compound & functional & interface energy [J/m²] \\
\hline
Sr$_{5}$Si$_{3}$ on top of AlAs(001) & ML-r²SCAN & -0.58 \\
RhAs on top of GaN(000-1) & ML-r²SCAN & 1.51 \\
ScIr$_{2}$ on top of Ge(001) & ML-r²SCAN & 0.31 \\
RuB$_{2}$ on top of AlN(000-1) & ML-r²SCAN & 2.29 \\
Sb on top of AlGaN$_{2}$(10-10) & ML-r²SCAN & 1.69 \\
CaAg on GaSb(110) & ML-r²SCAN & -0.98 \\
Cr$_{3}$Ga on top of ZnO(0001) & ML-r²SCAN & 1.49 \\
FeB$_{4}$ on top of AlP(001) & ML-r²SCAN & 1.81 \\
MoNi$_{3}$ on top of ZnSe(001) & ML-r²SCAN & 1.43 \\
Ti$_{2}$In$_{5}$ on top of ZnTe(110) & ML-r²SCAN & 0.72 \\
Ti$_{5}$Te$_{4}$ on top of Si(111) & ML-r²SCAN & 0.61 \\
YGa$_{2}$ on top of AlP(001) & ML-r²SCAN & 0.38 \\
TaB on top of Si(001) & ML-r²SCAN & 1.97 \\
Mo2B on H-terminated diamond(001) & ML-r²SCAN & 3.28 \\
Rh$_{2}$Ge on top of AlGaN$_{2}$(10-10) & ML-r²SCAN & 1.93 \\
PtZn on top of Si(110), with interfacial Ge & ML-r²SCAN & 0.30 \\
TiPt3 on O-terminated diamond(111) & ML-r²SCAN & -3.39 \\
CaAu5 on BAs(110) & ML-r²SCAN & 0.76 \\
α-FeSi$_{2}$ on top of Ge(111) & ML-r²SCAN & 1.58 \\
ZrAg on top of AlN(000-1) & ML-r²SCAN & 1.89 \\
TaIr3 on InAlAs2(001) & ML-r²SCAN & 1.30 \\
MoPt$_{2}$Si$_{3}$ on top of Si(111) & ML-r²SCAN & 0.62 \\
V$_{3}$Ge on top of c-BN(110) & ML-r²SCAN & 3.35 \\
MoNi$_{3}$ on top of Ge(001) & ML-r²SCAN & 0.60 \\
ScAs on top of CdTe(001) & ML-r²SCAN & 0.43 \\
BaSi6 on Si(110), with segregated Sc & ML-r²SCAN & -0.02 \\
TaNi$_{2}$ on top of CdSe(000-1) & ML-r²SCAN & 0.95 \\
K on top of O-terminated diamond(001) & ML-r²SCAN & -2.75 \\
WIr on top of β-Ga$_{2}$O$_{3}$(-201) & ML-r²SCAN & 2.19 \\
PtGe$_{2}$ on top of InP(001) & ML-r²SCAN & 0.67 \\
RhIn on top of Si(001), with interfacial Pt & ML-r²SCAN & -0.14 \\
Ni$_{2}$B on top of Si(111) & ML-r²SCAN & 0.25 \\